Neural-network predictions for materials that may not exist.

1. Pt3Pb/Si (100), with interfacial S: ML-r2SCAN with HSE06 band edges (remark: this method failed a lab check) n-type Schottky barrier 0.53 eV